Rough figures, taken from calculations and perturbed at random

monoclinic ZrO2, complex of substitutional C on the O sublattice and Hf at a Zr site
functional: approximate HSE06
transition level above valence band (+1/-2): 2.96 eV

monoclinic HfO2 (P21/c), complex of N at an O site and interstitial Cu
functional: approximate HSE06
energy of the +2/+1 transition above the valence band top: 1.69 eV

beta-Si3N4 (P63/m), first-neighbour pair formed by the C_Si substitutional defect and a single H interstitial
functional: approximate HSE06
binding energy for C_Si(0) + H_i(-1) → C_Si–H_i(-1): 1.51 eV

α-Al2O3, Hf_Al-V_O complex
functional: approximate HSE06
binding energy with pair and constituents neutral: 1.94 eV

wurtzite GaN (P63mc), nearest-neighbour pair of a vacant N site and the C_Ga substitutional defect
functional: approximate HSE06
remark: C_Ga–v_N can rearrange into a lower defect
complex binding energy for total charge +4: 1.28 eV

3C-SiC, complex of a single C atom replacing Si and the C-on-Si substitution at nearest-neighbour separation
functional: approximate HSE06
charge-conserving binding energy for C_Si(0) + C_Si(0) → C_Si–C_Si(0): 0.43 eV

β-Ga2O3, Be_Ga-Hf_Ga pair
functional: approximate HSE06
binding energy (positive if they attract) (between neutral defects): 4.07 eV